At the ML-r2SCAN meta-GGA level, potassium chromate [#63] shows a strongest infrared line of 901 cm-1.